# Estimates from a network trained on simulations for known or invented materials (not simulated directly)

* amorphous Cu62P32Sr6 oxide: ML-DFT-r2SCAN (remark: a learned potential made the glass) zero-frequency dielectric constant 9.5
* amorphous Zn43Ge28W23Al6 oxide: ML-DFT-r2SCAN (remark: a learned potential made the glass) zero-frequency dielectric constant 10.3
* amorphous (Al2O3)0.287(Sc2O3)0.184(SiO2)0.324(HfO2)0.206: ML-DFT-r2SCAN (remark: a learned potential made the glass) zero-frequency dielectric constant 10.9
* amorphous Al30Si12Se58 (at.%): ML-DFT-r2SCAN (remark: a learned potential made the glass) zero-frequency dielectric constant 8.6
* amorphous Si62C23O15 (at.%, ρ = 2.358 g/cm³): ML-DFT-r2SCAN (remark: a learned potential made the glass) zero-frequency dielectric constant 13.3
* amorphous (SiO2)0.63(B2O3)0.226(K2O)0.144: ML-DFT-r2SCAN (remark: a learned potential made the glass) zero-frequency dielectric constant 4.93
* amorphous Ag3Sb21Se76 (at.%): ML-DFT-r2SCAN (remark: a learned potential made the glass) zero-frequency dielectric constant 19.3
* amorphous Ge57Ti43 oxide: ML-DFT-r2SCAN (remark: a learned potential made the glass) zero-frequency dielectric constant 10.9
* amorphous (La2O3)0.69(CaO)0.23(Y2O3)0.08: ML-DFT-r2SCAN (remark: a learned potential made the glass) zero-frequency dielectric constant 24.2
* amorphous (SnO2)0.776(ZnO)0.131(In2O3)0.049(Al2O3)0.044: ML-DFT-r2SCAN (remark: a learned potential made the glass) zero-frequency dielectric constant 14.4
* amorphous Nb40In30La30 oxide: ML-DFT-r2SCAN (remark: a learned potential made the glass) zero-frequency dielectric constant 21.5
* amorphous Ge18As10Se45S27 (at.%): ML-DFT-r2SCAN (remark: a learned potential made the glass) zero-frequency dielectric constant 7.35
* amorphous Sr17C40N26H17 (at.%, ρ = 2.450 g/cm³): ML-DFT-r2SCAN (remark: a learned potential made the glass) zero-frequency dielectric constant 10.6
* amorphous (In2O3)0.923(ZnO)0.077: ML-DFT-r2SCAN (remark: a learned potential made the glass) zero-frequency dielectric constant 15.9
* amorphous (ZnO)0.702(In2O3)0.088(Ga2O3)0.082(SnO2)0.129: ML-DFT-r2SCAN (remark: a learned potential made the glass) zero-frequency dielectric constant 13.7
* amorphous Al57Hf24Si19 oxynitride with 30% N: ML-DFT-r2SCAN (remark: a learned potential made the glass) zero-frequency dielectric constant 11.4
* amorphous (Y2O3)0.44(B2O3)0.34(Ta2O5)0.12(Sc2O3)0.1: ML-DFT-r2SCAN (remark: a learned potential made the glass) zero-frequency dielectric constant 14.3
* amorphous Al86Sr14 oxynitride with 41% N: ML-DFT-r2SCAN (remark: a learned potential made the glass) zero-frequency dielectric constant 10.0
* amorphous In8Ge8Sb9Se75 (at.%): ML-DFT-r2SCAN (remark: a learned potential made the glass) zero-frequency dielectric constant 14.1
* amorphous Hf0.65Si0.31Al0.04O0.792N0.792: ML-DFT-r2SCAN (remark: a learned potential made the glass) zero-frequency dielectric constant 17.8
* amorphous (ZrO2)0.718(Nb2O5)0.16(La2O3)0.122: ML-DFT-r2SCAN (remark: a learned potential made the glass) zero-frequency dielectric constant 24.0
* amorphous Si56N44 oxynitride with 26% N: ML-DFT-r2SCAN (remark: a learned potential made the glass) zero-frequency dielectric constant 6.60
* amorphous In12As11Se77 (at.%): ML-DFT-r2SCAN (remark: a learned potential made the glass) zero-frequency dielectric constant 13.2
* amorphous H51N32Si17 (ρ = 2.031 g/cm³): ML-DFT-r2SCAN (remark: a learned potential made the glass) zero-frequency dielectric constant 5.07
* amorphous (Al2O3)0.414(TiO2)0.286(SiO2)0.211(B2O3)0.09: ML-DFT-r2SCAN (remark: a learned potential made the glass) zero-frequency dielectric constant 9.0
* amorphous Hf0.5Si0.37La0.13O1.456N0.32: ML-DFT-r2SCAN (remark: a learned potential made the glass) zero-frequency dielectric constant 14.8
* amorphous Nb53Mg24Pt23 oxide: ML-DFT-r2SCAN (remark: a learned potential made the glass) zero-frequency dielectric constant 18.6
* amorphous Ta68Hf28Sc4 oxide: ML-DFT-r2SCAN (remark: a learned potential made the glass) zero-frequency dielectric constant 18.3
* amorphous Ge38Sb21Te41: ML-DFT-r2SCAN (remark: a learned potential made the glass) zero-frequency dielectric constant 35.7
* Fe56Sn44 glass (at.%): ML-DFT-r2SCAN (remark: a learned potential made the glass) zero-frequency dielectric constant 18.6
* amorphous (B2O3)0.39(Al2O3)0.305(ZrO2)0.305: ML-DFT-r2SCAN (remark: a learned potential made the glass) zero-frequency dielectric constant 8.2
* amorphous Si64Ti36 oxide: ML-DFT-r2SCAN (remark: a learned potential made the glass) zero-frequency dielectric constant 6.93